Surrogate-model predictions

formula & case & theory & remark & +1/-1 level below the conduction band minimum [eV] \\
\hline
θ-Al2O3 & In occupying one Al site and Hf on the Al sublattice side by side & ML-estimated HSE06 & shallow levels aren't counted & 1.07 \\